La6Ge3Se14 (space group P3)
functional: ML-r2SCAN and r2SCAN+rVV10
refractive index (RI): 2.91

CdNiGeO4 (space group P4122)
functional: ML-r2SCAN+U shifted to the HSE06 gap
Abbe number: 28.4

Zn3Dy3Sb4 (space group No. 8)
functional: ML-r²SCAN
inverse volume compressibility: 67 GPa

Mn2SeBr2 (space group No. 1)
functional: ML-r2SCAN+rVV10
magnetisation μ0M: 0.002 T

GeSe (germanium selenide) (space group No. 156)
functional: ML-r2SCAN+rVV10
universal anisotropic index: 4.8

Na2BaC2O6 (space group No. 148)
functional: ML-r2SCAN shifted to the HSE06 gap + SOC
linear absorption coefficient (direct transitions, 589 nm): 0.0 per μm

AlGa2P2 (space group No. 12)
functional: ML-r²SCAN
density of states at the Fermi level with spin-orbit coupling: 0.107 per eV per atom

Zr2FeNi4Ge3 (space group R-3)
functional: ML-r²SCAN
density of states at the Fermi level: 0.554 per eV per atom

InTi2Tm2 (space group No. 127)
functional: ML-r²SCAN
Debye temperature: 263 K

CaSe2C2N2 (space group No. 15)
functional: ML-r²SCAN
phonon free energy at 200 K: 60.0 meV atom⁻¹

PbTiO4 (space group No. 65)
functional: ML-r2SCAN+U
mean atomic volume: 12.1 A^3/atom

Ba3Ir4Ge2 (space group C2/m)
functional: ML-r²SCAN
smallest principal value of unscreened ħω_p: 0.96 eV

V2GaCo2OF16 (space group C222)
functional: ML-HSE
predicted direct gap Eg^dir: 2.71 eV

V3KO4 (space group No. 65)
functional: ML-r²SCAN
mean atomic volume: 11.5 A^3/atom

Ag3In2Mg3Y2Dy2 (space group No. 65)
functional: ML-r²SCAN
minimum reflectance of the dip: 45.6 %

InTi3N (space group No. 63)
functional: ML-r²SCAN
longitudinal acoustic velocity: 6.57 km s⁻¹

KRbGeSeO2 (space group No. 12)
functional: ML-r2SCAN+rVV10 shifted to the HSE06 gap
optical absorption edge at 1 μm⁻¹ (direct transitions only): 4.10 eV

Pt4CuAg (space group No. 14)
functional: ML-r²SCAN
heat capacity per unit mass at constant volume and 298 K: 0.153 kJ/(kg K)

Cu (111) on top of Cu2CdSiTe4 (001)
functional: ML-r2SCAN+rVV10 with HSE06 band edges
remark: this method failed a lab check
Schottky barrier Φp: 0.64 eV

InYGe (space group No. 139)
functional: ML-r2SCAN+rVV10
interband part of Im ε(ω) at a photon energy of 1.25 eV: 26.9

MnZr3Lu4O13 (space group No. 5)
functional: ML-r²SCAN
predicted direct gap Eg^dir: 3.08 eV

WTeSe6 (space group No. 148)
functional: ML-r²SCAN
electronic contribution to the polarizability: 40.1 Å³ per formula unit

Mo3W4Nb2 (space group No. 164)
functional: ML-r²SCAN
ρ: 13.9 g cm⁻³

ZnBaSrSbAs (space group No. 36)
functional: ML-r2SCAN+rVV10
ΘD from the first moment of the phonon DOS: 211 K